Estimated by a model fitted to DFT

bixbyite In₂O₃, pair made of an interstitial Cu atom and an In self-interstitial | estimated HSE06 (remark: shallow levels aren't counted) | transition level above valence band (+4/+2): 2.04 eV
ZnTe, interstitial Mn diffusion, net charge 0 | estimated r2SCAN | migration barrier: 0.42 eV
wurtzite BeO (P63mc), Mo on Be's site next to interstitial H | estimated HSE06 | binding energy (positive if they attract) (Mo_Be(0) + H_i(-1) → Mo_Be–H_i(-1)): 1.44 eV
β-Ga2O3 (C2/m), Fe on Ga's site next to Si on O's site | ML-estimated HSE06 | binding energy (positive if they attract) (Fe_Ga(0) + Si_O(+3) → Fe_Ga–Si_O(+3)): 1.15 eV